Estimated by a model fitted to DFT

P63/mmc Dy(0001) on I4/mcm CoSn2(100)
functional: estimated r2SCAN+rVV10
ideal work of separation (W_sep): 2.61 J m-2

Pm-3m Ti3InN(110) on Fm-3m Pt(111)
functional: estimated r2SCAN+rVV10
ideal work of separation (W_sep): 5.7 J m-2

OsAl₂ (001) with a CuPN₂ (101) overlayer
functional: estimated r2SCAN+rVV10
ideal work of separation (W_sep): 3.31 J m-2

TaNi₃ (010) with a LaCu₂ (101̄0) overlayer
functional: estimated r2SCAN+rVV10
ideal work of separation (W_sep): 3.74 J m-2

TaNi₃ (001) with a CrB (010) overlayer
functional: estimated r2SCAN+rVV10
ideal work of separation (W_sep): 5.07 J m-2

Cu (100) with an YSi (111) overlayer
functional: estimated r2SCAN+rVV10
ideal work of separation (W_sep): 2.45 J m-2

AlInP₂ (112) [zincblende (110)] with a BaSnO₃ (110) overlayer
functional: estimated r2SCAN+rVV10
ideal work of separation (W_sep): 1.77 J m-2

cubic ZnS (110) with a FeNi (100) overlayer
functional: estimated r2SCAN+rVV10
remark: this method failed a lab check: work of separation
ideal work of separation (W_sep): 1.49 J m-2